Estimates for ideal, clean interfaces

Q: What does ML-predicted r2SCAN+rVV10 give for ZnSiAs₂(100) [I4̄2d]/ZnGeN₂(010) [Pna2₁]?
A: The work of separation is 1.14 J/m².

Task: estimate the ML-predicted r2SCAN+rVV10 result for Ru(101̄0) [P6₃/mmc]/LaRu₂(100) [Fd3̄m].
Answer: work of separation 4.21 J/m²